crystal  theory  remark  mean bond length ⟨d⟩ [Å]
amorphous V44B28Al28 oxynitride with 24% N  ML-r2SCAN+rVV10  a learned potential made the glass  1.80